Surrogate-model predictions for materials that may not exist (not simulated directly)

| Compound | Method | Result |
|---|---|---|
| I4/mmm Ca4Sb2O(001) on Cmcm Ta3N5(001) | ML-r2SCAN+rVV10 with HSE06 band edges | conduction band lineup (Ca4Sb2O measured from Ta3N5) 0.93 eV |
| cubic zinc selenide (100)/orthorhombic Ca3VN3(100) interface | ML-r2SCAN+rVV10 with HSE06 band edges | conduction band lineup (ZnSe measured from Ca3VN3) -0.58 eV |
| Pmn21 Te2SO7(110) on Pnma SrCaSi(100) | ML-r2SCAN+rVV10 with HSE06 band edges | conduction band lineup (Te2SO7 measured from SrCaSi) 1.01 eV |
| rhombohedral LaCuO2(01-12)/rhombohedral lanthanum aluminate (10-14) interface | ML-r2SCAN+rVV10 with HSE06 band edges | conduction band lineup (LaCuO2 measured from LaAlO3) -0.11 eV |
| rock-salt potassium fluoride (100)/tetragonal copper gallium diselenide (101) interface | ML-r2SCAN+rVV10 with HSE06 band edges | conduction band lineup (KF measured from CuGaSe2) 3.74 eV |
| trigonal BaMg2P2(0001)/cubic beryllium selenide (110) interface | ML-r2SCAN+rVV10 with HSE06 band edges | conduction band lineup (BaMg2P2 measured from BeSe) -0.47 eV |
| rhombohedral lanthanum aluminate (01-12)/orthorhombic lead(II) oxide (100) interface | ML-r2SCAN+rVV10 with HSE06 band edges | conduction band lineup (LaAlO3 measured from PbO) 2.01 eV |
| tetragonal silver indium selenide (101)/hexagonal aluminum nitride (10-10) interface | ML-r2SCAN+rVV10 with HSE06 band edges | conduction band lineup (AgInSe2 measured from AlN) -3.27 eV |